formula  space group  case  method  remark  result
C10H24BrN2NaSe5  C2  -  ML-r2SCAN and r2SCAN+rVV10  -  clamped-ion dielectric permittivity ε(∞) 3.34
Sc7Hf8Sr3Sb7O47  Cc  -  ML-r2SCAN+rVV10  -  predicted E_gap 4.15 eV
ScMg2GdO5  P1  -  ML-r2SCAN  -  predicted E_gap 4.24 eV
In2Ca2BTe3S  C2  -  ML-r2SCAN  -  predicted E_gap 0.05 eV
ZrS3  P1  (1 0 -1) face, from the bulk band edges  ML-HSE06  -  ionization energy 6.27 eV
Ni2TiMgSb2  I-42d  temperature: 300  ML-r2SCAN  -  isotopically pure average lattice thermal conductivity at 300 K (r2SCAN, BTE) 10.3 W m⁻¹ K⁻¹
Sn2FeCaO6  P42/nmc  -  ML-r2SCAN+U and HSE06  -  clamped-ion dielectric permittivity ε(∞) 3.99
Zn3Bi  Pmmn  -  ML-r2SCAN  -  plasma frequency ωp 6.03 eV
ZnSiO3  R-3  (0001) face, from the bulk band edges  ML-r2SCAN  -  ionization energy 6.20 eV
NiV2H6  P21/m  -  ML-r2SCAN  -  modulus of elasticity in shear 54 GPa
Pr2Pb2O7  I-4m2  -  ML-r2SCAN and r2SCAN+rVV10  -  clamped-ion dielectric permittivity ε(∞) 5.34
InGa3O6  P-1  Sn on In's site  ML-DD-RSH-CAM  further charges may be stable  (1+/0) thermodynamic transition level above the valence band edge 5.09 eV